Surrogate-model predictions

compound & theory & remark & interface separation energy [J m-2] \\
\hline
I4/mmm MoSi2(001) on P-3m1 MgI2(01-11) & surrogate r2SCAN+rVV10 & this method failed a lab check: work of separation & 0.5 \\
Ta5B6 (010) (Cmmm) on Pt (111) (Fm-3m) & surrogate r2SCAN+rVV10 & - & 5.8 \\
Fd-3m LaRu2(110) on Pnnm NiSb2(010) & surrogate r2SCAN+rVV10 & - & 2.8 \\
CoPt (001) (P4/mmm) on MoSi2 (001) (I4/mmm) & surrogate r2SCAN+rVV10 & - & 4.4 \\